Estimates, from a fitted model

For each compound: ML-estimated average volume per atom [Å³]; ML-estimated heat of formation [eV/atom]; ML-estimated thermal conductivity [W/mK]; ML-estimated Debye characteristic temperature [K]; ML-estimated highest phonon frequency [cm-1]
K1 Lu1 O8 Te2, 13.8, -1.92, 3.1, 332, 810
As2 Ca1 H4 O6, 11.8, -1.56, 1.6, 345, 1998
B13 Co1 Ti4, 8.3, -0.76, 36, 1035, 920
Sr2TbNbO6, 14.2, -3.40, 2.2, 442, 779
cesium tetragermanate (Cs2Ge4O9) (P-3c1), 15.2, -2.04, 2.6, 375, 941
Ge4 H4 Na2 S13 Zr1, 22, -0.67, 1.1, 239, 1287
F7 La1 Ni1 Sr1, 13.5, -3.63, 1.7, 367, 552
B6 Cs8 Cu5 O18, 17.5, -2.00, 2.2, 236, 1268
Er1 Fe1 Si2, 16.0, -0.65, 6.7, 397, 420
Al9 H7 O3 Y1, 12.4, -0.84, 3.3, 542, 1463
Fe5 Li3 O9, 9.9, -1.89, 7.1, 566, 671
SrMnTeO3F2, 14.9, -2.50, 1.3, 300, 684
NiH24PdC20N8F6 (P42/n), 10.1, -0.31, 2.4, 310, 3457
Ce3 Mg2 Sb6, 28, -0.95, 1.5, 223, 224
Rh3Sm, 17.1, -0.51, 21, 259, 234
Ga1 Mn1 Si1, 14.1, -0.26, 10, 440, 367
AlHo2Cl4, 26, -1.99, 3.2, 229, 377
Cd2 O12 Rb2 Se3 (P213), 16.1, -1.27, 1.5, 260, 930
CaCu2P1.9Sb0.1, 16.3, -0.65, 15, 333, 354
La4 Na6 O9, 15.5, -2.76, 2.7, 397, 504
F16 Mn1 N8 Si32, 16.0, -1.26, 5.6, 423, 831
Al9 Gd11 Ir4 (Cmmm), 22, -0.70, 8, 254, 289
H6C5S4Hg5, 16.3, 0.12, 1.4, 136, 2794
Bi1 Na1 O6 Te2 (Pnma), 15.9, -1.32, 1.0, 251, 728